Machine-learning estimates, not calculations

Compound	Functional	Remark	Work of separation [J/m²]
Y3Ge4 (001) on top of InGaN2 (100) [wurtzite (11-20)]	estimated r2SCAN+rVV10	this method failed a lab check: work of separation	2.11
Y2BiO2 (001) on top of MoO3 (100)	estimated r2SCAN+rVV10	this method failed a lab check: work of separation	3.39
CdP2 (110) on top of ZnSnF6 (01-12)	estimated r2SCAN+rVV10	-	0.54
MnSb (10-11) on top of Ti5Se4 (100)	estimated r2SCAN+rVV10	-	1.07
TbMg (110) on top of TiC (100)	estimated r2SCAN+rVV10	-	2.35
I4/mmm NbPd3(101) on Pnma BeAl2O4(010)	estimated r2SCAN+rVV10	this method failed a lab check: work of separation	2.25
CdZnTe2 (112) [zincblende (110)] on top of CuAlTe2 (001)	estimated r2SCAN+rVV10	-	0.42
YPt3 (110) on top of ThRh3 (110)	estimated r2SCAN+rVV10	-	4.89
PdGe (111) on top of RbHoO2 (10-11)	estimated r2SCAN+rVV10	this method failed a lab check: work of separation	1.07
I4/mmm K2MgH4(001) on Fm-3m SrS(100)	estimated r2SCAN+rVV10	-	0.25
WTe2 (001) on top of Tm (10-11)	estimated r2SCAN+rVV10	-	2.02
SnSe2 (0001) on top of YOF (01-12)	estimated r2SCAN+rVV10	-	0.43
TiGe2 (010) on top of CaI2 (0001)	estimated r2SCAN+rVV10	this method failed a lab check: work of separation	0.22
TbMg (100) on top of Tb (10-10)	estimated r2SCAN+rVV10	-	2.25
ScPd3 (100) on top of LaMg2 (100)	estimated r2SCAN+rVV10	-	3.12
RbSmO2 (10-11) on top of Ge (111)	estimated r2SCAN+rVV10	-	0.83
Hf (0001) coating on KMgF3 (110)	estimated r2SCAN+rVV10	this method failed a lab check: a work of adhesion's change between two substrates	0.96
Ni3Si (111) on top of MgB2 (10-11)	estimated r2SCAN+rVV10	-	3.61
Pd2Ge (11-21) on top of Hf (10-11)	estimated r2SCAN+rVV10	-	3.91
Pr (0001) on top of RbO (011)	estimated r2SCAN+rVV10	this method failed a lab check: work of separation	0.39
Pnma PtGe(101) on P63/mmc SrAgP(10-12)	estimated r2SCAN+rVV10	this method failed a lab check: work of separation	1.76
NbRuSb (100) on top of RbLaS2 (10-14)	estimated r2SCAN+rVV10	-	1.3
Zr2InN (0001) on top of Ta2O5 (100)	estimated r2SCAN+rVV10	this method failed a lab check: work of separation	2.95
CuPd (110) coating on MoN (10−10)	estimated r2SCAN+rVV10	this method has passed no lab check, and failed one on pairs that react	2.52
Im-3m Cs(110) on C2/c GdNbO4(010)	estimated r2SCAN+rVV10	this method failed a lab check: work of separation	0.79
Fm-3m Co2MnSi(111) on C2/m Y2Si2O7(110)	estimated r2SCAN+rVV10	this method failed a lab check: work of separation	1.53
YB4 (001) on top of Pt (100)	estimated r2SCAN+rVV10	-	4.72
Ru (10-11) on top of MgCu2 (111)	estimated r2SCAN+rVV10	-	4.11
Pd4S (100) on top of Ta2B (101)	estimated r2SCAN+rVV10	-	4.95
Hf5Ge3 (10-11) on top of As (0001)	estimated r2SCAN+rVV10	-	2.15
Cmcm ScGe2(010) on P63/mmc PtSb(10-10)	estimated r2SCAN+rVV10	-	1.69
CuS (0001) on top of ZrN (100)	estimated r2SCAN+rVV10	-	2.22